# ML estimates for known or invented materials (not first-principles results)

K0.5Na0.5Ta0.75Nb0.25O3/KxAg1−xTaO3 (x = 0.5) interface, coherently strained to (001)-oriented LSAT by an ML model of a dielectric-dependent hybrid + spin-orbit coupling (remark: this method failed a lab check) -> E_v(K0.5Na0.5Ta0.75Nb0.25O3) - E_v(K0.5Ag0.5TaO3) -0.58 eV
Fd-3m LiZn(100) on Fm-3m LiH(100) by ML-r2SCAN+rVV10 with HSE06 band edges (remark: this method failed a lab check) -> n-type barrier height 1.21 eV